Surrogate-model predictions

| Crystal | Theory | Work of interfacial separation [J/m2] |
|---|---|---|
| AuSn4(010) covered by ScB2(10-11) | ML-estimated r²SCAN+rVV10 | 1.79 |